Predictions of a model fitted to DFT (not simulated directly)

Within ML-r2SCAN, the (010) surface of In3AsO3 (Cm) is found to have an ionization potential of 5.29 eV.
Within ML-r2SCAN, the (10-11) surface of Ba7GeTa16O48 (P31m) is found to have an ionization potential of 6.10 eV.
Within ML-r2SCAN+U+rVV10, the (102) surface of Ba2LuHfHO5 (P4/mmm, #123) is found to have an ionization potential of 4.67 eV.
Within ML-r2SCAN+U+rVV10, the (001) surface of AlMoO2(OH)2 (P2_1, #4) is found to have an ionization potential of 4.37 eV.
The (102) surface of InBSb2 (I-42d) was studied in ML-r2SCAN, where its ionization potential equals 4.69 eV.
Within ML-r2SCAN, the (110) surface of magnesium tungsten oxide MgWO4 (C2/m, #12) is found to have an ionization potential of 7.24 eV.
Within ML-r2SCAN+D4, the (0001) surface of Si2HCl (P3m1, #156) is found to have an ionization potential of 5.78 eV.
Within ML-r2SCAN, the (110) surface of cerium plutonium oxide Ce3PuO8 (Cmmm, #65) is found to have an ionization potential of 5.32 eV.
Within ML-r2SCAN, the (11-1) surface of In3Si34Te12RuAu3 (C2, #5) is found to have an ionization potential of 4.81 eV.
The (01-12) surface of FeSn(ScO3)2 (R-3, #148) was studied in ML-r2SCAN+U, where its ionization potential equals 4.36 eV.
Within ML-r2SCAN, the (100) surface of Be4MnN4 (Pmm2) is found to have an ionization potential of 4.60 eV.
Within ML-r2SCAN+rVV10, the (10-1) surface of CsRbGdMnO4 (P2/m) is found to have an ionization potential of 2.13 eV.
Within ML-r2SCAN+rVV10, the (10-2) surface of lithium barium manganese sulfide LiBaMnS3 (P2_1/m, #11) is found to have an ionization potential of 4.19 eV.
Within ML-r2SCAN, the (112) surface of strontium sodium cobalt nitride Sr2NaCoN2 (P4_2/mnm, #136) is found to have an ionization potential of 2.37 eV.
Within ML-r2SCAN, the (010) surface of Na2MgGeO4 (Pc, #7) is found to have an ionization potential of 5.40 eV.
The (111) surface of europium yttrium oxide EuY3O6 (Ia-3, #206) was studied in ML-r2SCAN, where its ionization potential equals 5.11 eV.
Within ML-r2SCAN, the (103) surface of LaGd7CuPd7O20 (P2_12_12_1, #19) is found to have an ionization potential of 4.55 eV.
Within ML-r2SCAN+D4, the (101) surface of Ba4ZnO5 (Imm2) is found to have an ionization potential of 3.04 eV.
Within ML-r2SCAN, the (001) surface of Na4IrO4 (I4/m) is found to have an ionization potential of 3.33 eV.
Within ML-r2SCAN, the (10-1) surface of LiYI4 (P2/m) is found to have an ionization potential of 6.58 eV.
Within ML-r2SCAN+rVV10, the (1-10) surface of C11H8FN3O (P-1, #2) is found to have an ionization potential of 5.64 eV.
Within ML-r2SCAN+rVV10, the (100) surface of C7H7N3O (P2_1/c, #14) is found to have an ionization potential of 5.30 eV.
Within ML-r2SCAN, the (100) surface of potassium lithium tungsten oxide K2Li4WO6 (C2, #5) is found to have an ionization potential of 3.45 eV.
The (011) surface of Ba4SrFeSb2O12 (Fmm2, #42) was studied in ML-r2SCAN+U, where its ionization potential equals 4.04 eV.